Y2Cu2SnSi (P-6m2)
functional: ML-DFT-r2SCAN
E_f: -0.65 eV/atom

Ti₆Al₂C (Fm3̄m)
functional: ML-DFT-r2SCAN
E_f: -0.45 eV/atom

Cs₃PbCl₇ (P4/mbm)
functional: ML-r2SCAN+rVV10
E_f: -1.78 eV/atom

K₆Cu₅O₆ (Cmmm)
functional: ML-r2SCAN+U
E_f: -1.11 eV/atom

sodium calcium sulfate (I4̄)
functional: ML-DFT-r2SCAN
E_f: -2.15 eV/atom

LaMgS2Ge2 (P-3m1)
functional: ML-DFT-r2SCAN
E_f: -1.15 eV/atom

Ag₇Ga₈MoTe₄S₁₂ (P1)
functional: ML-r2SCANh
E_f: -0.53 eV/atom

Zr₈Ir₂Ni (Cmcm)
functional: ML-DFT-r2SCAN
E_f: -0.45 eV/atom

MgNiPdF6 (P42nm)
functional: ML-r2SCAN+U
E_f: -2.52 eV/atom

Ga4Fe4Cu18SiGe2 (P4/mmm)
functional: ML-DFT-r2SCAN
E_f: 0.00 eV/atom

Sr₂Mg₂TiP₄ (P4₂/mcm)
functional: ML-r2SCAN+rVV10
E_f: -1.09 eV/atom

Sr3AgZn (P21/m)
functional: ML-DFT-r2SCAN
E_f: -0.15 eV/atom